| Formula | Symmetry | System | Theory | Remark | Result |
|---|---|---|---|---|---|
| monoclinic O16ScTa4Y3 | P2/m | Cl on the O site, at the allowed chemical potentials that minimize its formation energy | ML-r²SCAN with HSE06 band edges | further charges may be stable | formation energy E_f of the defect with charge +1 for a Fermi level at the top of the valence band -1.9 eV |
| VMoO2 | C2/m | - | ML-r²SCAN+U | - | lowest-energy plasmon 8 eV |
| Gd2Pt2Ti | P4/mbm | - | ML-r2SCAN | - | absolute spin polarisation at the Fermi level 2 % |
| monoclinic BiKSnTe3 | P21/m | - | ML-r²SCAN+rVV10 | - | estimated minimum direct band gap 1.1 eV |